A machine-learned model estimated all of the following values to approximate the stated functional; they are not calculations or measurements. Some random noise has been added.

If you need the binding energy (positive if they attract) (between neutral defects) for Ge on Zn's site next to interstitial Zn in zinc-blende ZnS (F-43m), ML-estimated HSE06 gives 1.4 eV.
The ML-estimated HSE06 result for the complex binding energy (neutral pair from neutral constituents, positive if bound) of the nickel interstitial paired with the chromium interstitial in zinc-blende GaSb is 1.4 eV.
If you need the complex binding energy for neutral defects (energy cost of separating the pair) for Cr on Si's site next to interstitial vanadium in ZrSiO4 (I41/amd), ML-estimated HSE06 gives 5.2 eV.
The entry for the (Cr_N–Zr_Si) defect complex in Si2N2O (disilicon dinitride oxide) (Cmc2_1, No. 36) records the ML-estimated HSE06 binding energy for neutral pair from neutral constituents (energy released on pairing) as 0.8 eV.
For the E$_{bind}$ for neutral pair from neutral constituents (energy released on pairing) of the Ru$_{\mathrm{Ga}}$–La$_{\mathrm{Ga}}$ pair in gallium antimonide, ML-estimated HSE06 yields 0.96 eV.
With ML-estimated HSE06, the binding energy of the complex for neutral pair from neutral constituents (positive means attraction) for a nickel–cobalt defect pair (Ni_Ca–Co_i) in fluorite calcium fluoride is about 3.3 eV.
If ML-estimated HSE06 is used for the Cr-N pair (Cr_Sn–N_O) in cassiterite (tin(IV) oxide), the resulting pair binding energy (neutral defects, positive means attraction) is 1.9 eV.
With the ML-estimated HSE06 functional, the pairing energy for neutral defects (positive means attraction) for As_Ga–F_i in beta-Ga2O3 works out to about 3.94 eV.
In the case of a molybdenum–bismuth defect pair (Mo$_{\mathrm{i}}$–Bi$_{\mathrm{O}}$) in HfSiO$_{4}$ (I4$_{1}$/amd, tetragonal), the binding energy (positive if they attract) (between neutral defects) from ML-estimated HSE06 is 4.6 eV.
The ML-estimated HSE06 functional places the E_b (neutral pair from neutral constituents, energy cost of separating the pair) for the Al–Br complex (Al_i–Br_Se) in zinc-blende ZnSe (F-43m) at 0.4 eV.
The entry for a F–Re defect pair (F_i–Re_Ti) in anatase titanium(IV) oxide records the ML-estimated HSE06 Eb (neutral pair from neutral constituents, energy released on pairing) as 1.7 eV.
Turning to a calcium substitutional adjacent to an interstitial titanium atom in carbon (Fd-3m), the ML-estimated HSE06 E<sub>bind</sub> for neutral pair from neutral constituents (> 0 is attractive) amounts to 7.7 eV.
For Pd at an interstitial site neighboring W at an interstitial site ($\mathrm{Pd_{i}}$–$\mathrm{W_{i}}$) in GaSb (gallium antimonide), the pairing energy (positive = bound) for neutral pair from neutral constituents at the ML-estimated HSE06 level of theory is 1.0 eV.
In the ML-estimated HSE06 description of zirconium occupying one Mo site and indium at a site normally held by Mo on neighbouring sites in ML MoSe₂, the neutral-pair binding energy is 1.45 eV.
The binding energy Eb for neutral pair from neutral constituents (energy released on pairing) that ML-estimated HSE06 assigns to the complex formed by a cobalt interstitial defect and selenium substituting for oxygen in cassiterite (SnO2) is 0.6 eV.
At the ML-estimated HSE06 level, the pair stabilization energy (energy saved by combining two neutral defects into a neutral complex) for the first-neighbour pair formed by fluorine occupying one S site and an adsorbed tungsten atom in ML WS₂ is 2.0 eV.
